Rough figures, taken from calculations and perturbed at random

* polar orthorhombic HfO2 (Pca21), complex of C at a site normally held by O and La at a site normally held by Hf at nearest-neighbour separation: approximate HSE06 (remark: the host may rearrange around C_O–La_Hf(+5); C_O–La_Hf(+5) may not be converged; the host may rearrange around C_O(+6); C_O(+6) may not be converged) energy lowering upon pairing, C_O(+6) + La_Hf(-1) → C_O–La_Hf(+5) 1.5 eV